Estimates for ideal, clean interfaces

Q: What does ML-estimated r2SCAN+rVV10 give for tetragonal CuAl<sub>2</sub>(110)/body-centered tetragonal In(101)?
A: The work of separation is 1.39 J/m².

Task: estimate the ML-estimated r2SCAN+rVV10 result for hexagonal Mo<sub>2</sub>GaC(0001)/cubic BaSnO<sub>3</sub>(100) (remark: this method failed a lab check: work of separation).
Answer: work of separation 2.87 J/m²

Q: What does ML-estimated r2SCAN+rVV10 give for cubic HfB<sub>12</sub>(111)/rhombohedral InF<sub>3</sub>(0001) (remark: this method failed a lab check: work of separation)?
A: The work of separation is 1.38 J/m².

Task: estimate the ML-estimated r2SCAN+rVV10 result for tetragonal Hf<sub>2</sub>Si(001)/tetragonal Y<sub>2</sub>Ge<sub>2</sub>O<sub>7</sub>(001) (remark: this method failed a lab check: work of separation).
Answer: work of separation 2.49 J/m²

Q: What does ML-estimated r2SCAN+rVV10 give for CaCu5-type YCo<sub>5</sub>(0001)/hexagonal GaS(0001) (remark: this method failed a lab check: work of separation)?
A: The work of separation is 1.13 J/m².

Q: What does ML-estimated r2SCAN+rVV10 give for tetragonal NbAs(001)/monoclinic HfZrO<sub>4</sub>(001) [ferroelectric hafnia (100)] (remark: this method failed a lab check: work of separation)?
A: The work of separation is 2.46 J/m².

Q: What does ML-estimated r2SCAN+rVV10 give for I4/mmm NbPd3(001) on Pnma Ir2Si(010)?
A: The work of separation is 5.01 J/m².

Task: estimate the ML-estimated r2SCAN+rVV10 result for orthorhombic Rb<sub>2</sub>ZnCl<sub>4</sub>(001)/rocksaline MgMoN<sub>2</sub>(10-12).
Answer: work of separation 0.37 J/m²

Task: estimate the ML-estimated r2SCAN+rVV10 result for orthorhombic Cu<sub>2</sub>SnTe<sub>3</sub>(101)/trigonal ZrSe<sub>2</sub>(0001) (remark: this method failed a lab check: work of separation).
Answer: work of separation 0.37 J/m²

Q: What does ML-estimated r2SCAN+rVV10 give for I4/mmm In(101) on R-3m RbSmSe2(0001) (remark: this method failed a lab check: work of separation)?
A: The work of separation is 0.27 J/m².

Q: What does ML-estimated r2SCAN+rVV10 give for tetragonal HfO<sub>2</sub>(001)/wurtzite CuI(11-20)?
A: The work of separation is 0.38 J/m².

Q: What does ML-estimated r2SCAN+rVV10 give for Sc(0001) on a CoSi(001) (FeSi structure) substrate (remark: this method has passed no lab check, and failed one on pairs that react)?
A: The work of separation is 3.93 J/m².

Q: What does ML-estimated r2SCAN+rVV10 give for P6/mmm YGa2(10-11) on P21/c LaVO4(010) (remark: this method failed a lab check: work of separation)?
A: The work of separation is 1.17 J/m².

Task: estimate the ML-estimated r2SCAN+rVV10 result for orthorhombic Cr<sub>3</sub>C<sub>2</sub>(001)/tetragonal Li<sub>2</sub>CN<sub>2</sub>(101) (remark: this method failed a lab check: work of separation).
Answer: work of separation 0.73 J/m²

Task: estimate the ML-estimated r2SCAN+rVV10 result for B2 TiTc(100)/tetragonal V<sub>8</sub>N(100).
Answer: work of separation 5.85 J/m²

Q: What does ML-estimated r2SCAN+rVV10 give for Al(001) on TiO2-ended BaTiO3(001) (cubic perovskite structure) (remark: this method failed a lab check: a work of adhesion's change between two substrates)?
A: The work of separation is 1.43 J/m².

Task: estimate the ML-estimated r2SCAN+rVV10 result for rock-salt InTe(111)/rhombohedral Sb<sub>2</sub>Te<sub>2</sub>Se(0001) (remark: this method failed a lab check: work of separation).
Answer: work of separation 0.44 J/m²

Task: estimate the ML-estimated r2SCAN+rVV10 result for tetragonal FePt(001)/trigonal Pr<sub>2</sub>O<sub>2</sub>S(01-11) (remark: this method failed a lab check: work of separation).
Answer: work of separation 1.89 J/m²

Q: What does ML-estimated r2SCAN+rVV10 give for cubic Xe(111)/rhombohedral NdAlO<sub>3</sub>(01-12)?
A: The work of separation is 0.25 J/m².

Task: estimate the ML-estimated r2SCAN+rVV10 result for orthorhombic Ag<sub>3</sub>PSe<sub>4</sub>(110)/cubic RbBr(100).
Answer: work of separation 0.22 J/m²

Q: What does ML-estimated r2SCAN+rVV10 give for cubic RuAl(111)/cubic YMg(110)?
A: The work of separation is 3.79 J/m².

Task: estimate the ML-estimated r2SCAN+rVV10 result for tetragonal ZrH<sub>2</sub>(112)/hexagonal InGaO<sub>3</sub>(10-12) (remark: this method failed a lab check: work of separation).
Answer: work of separation 2.57 J/m²

Task: estimate the ML-estimated r2SCAN+rVV10 result for Fm-3m CoSi2(111) on P63/mmc La(0001).
Answer: work of separation 3.66 J/m²

Task: estimate the ML-estimated r2SCAN+rVV10 result for P42/mnm CoF2(100) on I4/mmm Ca4P2O(001).
Answer: work of separation 1.54 J/m²